ML estimates for known or invented materials (not simulated directly).

crystal, symmetry, theory, remark, result
CdAgF3, Pnma, ML-DD-r²SCANH with spin-orbit coupling, -, estimated electronic band gap 5.10 eV
Zn0.5Mg0.5S0.0625Se0.9375/Zn0.3125Cd0.6875S0.9375Se0.0625 on ZnSe(001), -, ML-HSE06+SOC, this method failed a lab check, hole barrier from Zn0.5Mg0.5S0.0625Se0.9375 into Zn0.3125Cd0.6875S0.9375Se0.0625 0.15 eV